Within ML-DFT-HSE06, V3CuAg3O9 in F222 is found to have an electronic permittivity of 5.23. glassy Te0.86Sc0.14O1.197N0.489 was studied in ML-DFT-r2SCAN (remark: a learned potential made the glass), where its predicted gap with tail states equals 1.92 eV.